Surrogate-model predictions

ML-DFT-HSE06 run on HfO₂ (hafnium dioxide) in No. 29, Hf-site Ba adjacent to Hf-site La finished: complex binding energy (energy released on pairing) for Ba_Hf⁺ + La_Hf⁰ ⇌ (Ba_Hf–La_Hf)⁺ = 0.31 eV
ML-estimated DFT-HSE06 run on zincblende zinc(II) sulfide in No. 216, Zn-site Mn adjacent to Zn-site Na finished: complex binding energy (energy released on pairing) for Mn_Zn⁰ + Na_Zn⁻ ⇌ (Mn_Zn–Na_Zn)⁻ = 0.1 eV